Calculated results with some random noise added

BAs (F-43m), Zr migration by the interstitial mechanism, zinc-blende, charge 0 by approximate HSE06 => energy barrier for three-dimensional migration 1.89 eV
wurtzite AlN (P63mc), Zn on Al's site next to a vacancy of N by approximate HSE06 => E_b for Zn_Al⁻ + V_N⁻ -> (Zn_Al-V_N)²⁻ (positive if bound) 0.42 eV
GaN, Ca-on-Ga substitution next to a Li-on-Ga substitution by approximate HSE06 (remark: the host may rearrange around Ca_Ga–Li_Ga(+1); the host may rearrange around Ca_Ga–Li_Ga(0)) => donor level (0/+) above E_v -0.02 eV
HfZrO4 (Pc), Al on Hf's site next to W on Hf's site, an ordered alloy by approximate HSE06 => E_b for Al_Hf⁻ + W_Hf⁰ -> (Al_Hf-W_Hf)⁻ (positive if bound) 0.01 eV
4H-SiC, Al-on-Si substitution next to a Cl-on-C substitution by approximate HSE06 => E_b for neutral defects (positive if bound) 3.79 eV
monoclinic ZrO₂ (P2₁/c), Si-on-Zr substitution next to an O self-interstitial by approximate HSE06 => transition level (2-/0) below E_c 3.36 eV
Si, substitutional Ga next to substitutional In by approximate HSE06 => acceptor level (-/0) above E_v 0.89 eV
C (Fd3̄m), P-vacancy complex by approximate HSE06 => E_b for P_C⁺ + V_C²⁻ -> (P_C-V_C)⁻ (positive if bound) 9.66 eV
InP, Be-on-In substitution next to a Sn-on-In substitution by approximate HSE06 => E_b for neutral defects (positive if bound) 1.78 eV
α-Al₂O₃, C-on-Al substitution next to a Ga-on-Al substitution by approximate HSE06 => E_b for neutral defects (positive if bound) 0.37 eV
hafnon (HfSiO₄), Al-on-Si substitution next to a Ti-on-Hf substitution by approximate HSE06 => E_b for Al_Si⁻ + Ti_Hf⁻ -> (Al_Si-Ti_Hf)²⁻ (positive if bound) -0.05 eV
orthorhombic NiSi (Pnma), migration of the Al_Ni–V_Ni pair by approximate r2SCAN => energy barrier for migration along [0 1 0] 2.52 eV
BN (F-43m), Si on B's site by approximate HSE06 => transition level (-/+) above E_v 6.06 eV
GaAs, Ga on the As site next to an interstitial Li atom by approximate HSE06 => E_b for Ga_As⁰ + Liᵢ⁺ -> (Ga_As-Liᵢ)⁺ (positive if bound) -0.22 eV
quartz (SiO₂) (P3₂21), C-on-O substitution next to a Zr-on-Si substitution by approximate HSE06 (remark: C_O–Zr_Si(+4) has rearranged away from the named sites; C_O–Zr_Si(+4) may not be converged; the host may rearrange around C_O–Zr_Si(+4); a lower state of C_O–Zr_Si(+4) may be missing) => E_b for C_O²⁺ + Zr_Si⁰ + 2 h⁺ -> (C_O-Zr_Si)⁴⁺ (positive if bound) 2.61 eV
hexagonal La₂O₃ (P3̄m1), N-on-O substitution next to a Sr-on-La substitution by approximate HSE06 (remark: the host may rearrange around N_O–Sr_La(+4); N_O–Sr_La(+4) may not be converged) => transition level (3+/4+) above E_v 1.66 eV